formula; symmetry; case; method; remark; result
LiDyS2; R-3m; (01-18) surface; ML-DFT-r2SCAN; -; E_surf 0.53 J/m^2
RuAl(110) on a rutile-structured SnO2(100) substrate; -; -; ML-r²SCAN+rVV10; this method failed a lab check; W_sep 2.40 J/m^2
amorphous Si0.86Y0.14Ox; -; -; ML-DFT-r2SCAN; a learned potential made the glass; estimated band gap (tail states included) 4.92 eV
amorphous Fe72Si28 oxide; -; -; ML-r²SCAN with HSE06's shift; "a learned potential made the glass; this method failed a lab check"; estimated optical band gap (Tauc) 4.14 eV
CdAu2O4; I4_1/a, no. 88; -; ML-DFT-r2SCAN; without LO-TO splitting; maximum zone-center phonon frequency (no LO-TO splitting) 652 1/cm
LiHgCl3; R-3; (0001) surface; ML-DFT-r2SCAN; -; ionization potential 7.93 eV
junction between AlSb and InAs1−xPx (x = 0.5625), (001) orientation, at the in-plane lattice constant of InP; -; -; ML-HSE06 with spin–orbit coupling; this method failed a lab check; Ec(InAs0.4375P0.5625) - Ec(AlSb) -0.78 eV
junction between In0.3125Al0.125Ga0.5625As0.25P0.75 and In0.5Al0.1875Ga0.3125P, (001) orientation, at the in-plane lattice constant of GaAs; -; -; ML-HSE06 with spin–orbit coupling; this method failed a lab check; Ev(In0.3125Al0.125Ga0.5625As0.25P0.75) - Ev(In0.5Al0.1875Ga0.3125P) 0.20 eV
Ba2Ac2GeSe2Te; Pmma, no. 51; -; ML-r²SCAN+rVV10; -; ΔEf -1.90 eV atom⁻¹
Fe; Fm-3m, no. 225; dilute Ca dopant; ML-DFT-r2SCAN; -; ΔH_sol (elemental solute reference) 3.40 eV
junction between AlAs1−xPx (x = 0.75) and Al0.375Ga0.625P0.9375Sb0.0625, (110) orientation, at the in-plane lattice constant of Ge; -; -; ML-HSE06 with spin–orbit coupling; this method failed a lab check; Ev(AlAs0.25P0.75) - Ev(Al0.375Ga0.625P0.9375Sb0.0625) -0.46 eV
CuSi2O5; Cmcm, no. 63; F at the O position (F_O); ML-r²SCAN with HSE06 band edges; further charges may be stable; ε(0/+) − Ev 2.79 eV
rock-salt MgO; -; Cr at the Mg position (Cr_Mg); ML-DFT-HSE06; further charges may be stable; ε(0/+) − Ev 4.01 eV
amorphous La0.47Nb0.22Bi0.19Hf0.12Ox; -; -; ML-r²SCAN+rVV10; a learned potential made the glass; density ρ 6.73 g/cm3
SrCaGeS4; P2_1/m, no. 11; Ca-site vacancy (V_Ca); ML-DFT-HSE06; further charges may be stable; ε(0/+) − Ev 0.54 eV
Pnnm PtGe2(010) on P3121 Te(10-10); -; -; ML-r²SCAN+rVV10 with HSE06 band edges; this method failed a lab check; electron injection barrier 0.30 eV